Estimates, from a fitted model

Each compound, then its ML-estimated Debye θ [K]
Fe2Os2O7, 477
CaCu2Sb2, 234
LaCu13, 319
Na3Yb3Gd4Si3S18, 274
CeYCd2, 193
Zr2Ru, 260
Rh3P, 336
Sr2CoS3, 281
TaReGe, 303
Hf0.9Zr0.1N0.97O0.01, 444
Sr2ZnAs2 (Cmc21, #36), 275
DyAsSe, 284
As3Sn2Se6, 209
Cu2ZnSn0.2Si0.8Se4, 266
Ag2CuH4S2O10, 299
LaBiSTeO, 195
Er5Re24, 261
BaNaNi4P22, 455
Nb0.62Cr2.38, 489
ScPZn, 446
ScGeN, 480
YRh4Ta4, 265
Zr2Ge, 400
hafnium monophosphide, 347
EuFe2Si2, 365
K3O0.01N0.99, 155
LaCu0.376Ag0.024Te2, 213
Ga0.3Ge0.7, 306
SrGaFe, 221
Mn1.6Pd2.4, 316
LuNi0.9Co0.1Sb, 312
scandium(III) iodide (P21/c, #14), 132